{"compound": "AgAu₆Ge₂", "space_group": "P4/mmm, no. 123", "method": "ML-r2SCAN", "K0 [GPa]": 112}
{"compound": "RbLaO₂ (101̄4)/ZrMo₂ (100)", "method": "ML-r²SCAN+rVV10", "remark": "this method failed a lab check", "work per unit area to separate the interface into two free surfaces [J/m^2]": 1.91}
{"compound": "CsLiAc2O4", "space_group": "Cmcm", "method": "ML-r2SCAN", "formation energy [eV/atom]": -2.84}
{"compound": "CuAu(101) on Ta-ended Ta2AlC(0001) (211 MAX structure)", "method": "ML-r²SCAN+rVV10", "remark": "this method failed a lab check", "reversible work per unit area to separate the interface into two free surfaces [J/m^2]": 4.20}